Source of all values: a machine-learned model estimating the named method's output, not calculations or measurements. Some random noise has been added.

Q: What is the surrogate HSE06 binding energy for neutral pair from neutral constituents (energy cost of separating the pair) for C on O's site next to Ti on Hf's site in HfO2 (Pca21)? A: 1.2 eV.
Checked the surrogate HSE06 binding energy (positive if they attract) (between neutral defects) for a complex of vanadium in an interstitial position and B on the In site in CuAu-type In0.5Ga0.5As (ordered alloy phase) and got 1.0 eV.
Using surrogate HSE06, we find that the binding energy of the complex for neutral defects (positive means attraction) for the germanium-carbon pair (Ge_Y–C_O) in C-type yttria is 4.7 eV.
We consider S on C's site next to Se on C's site in 3C-SiC (F-43m), for which the surrogate HSE06 binding energy (positive if they attract) (between neutral defects) is 0.6 eV.
The surrogate HSE06 data give the complex binding energy (sum of the two neutral formation energies minus that of the neutral pair) for one H atom in place of a host Se atom adjacent to C occupying one Se site in ML MoSe₂ as about 0.9 eV.
The neutral-state binding energy for a single Ge atom replacing W and Au occupying one W site in adjacent positions in the ML WS₂ lattice, according to surrogate HSE06, is 1.2 eV.
System: a C_Cu-Ti_i pair in cuprite (Cu2O); functional: surrogate HSE06; complex binding energy (energy released on pairing) for neutral pair from neutral constituents: about 2.2 eV.
In the surrogate HSE06 description of a Mn interstitial paired with a vanadium interstitial in monoclinic HfO₂ (P2₁/c), the complex binding energy (neutral defects, positive = bound) is about 0.9 eV.
